Machine-learning estimates.

Formula & Symmetry & Case & Method & Defect formation energy [eV] \\
\hline
rhombohedral Cu6InP3 & R3m & neutral point defect V_Cu, in the copper-rich limit & ML-r2SCAN+rVV10 & 0.08 \\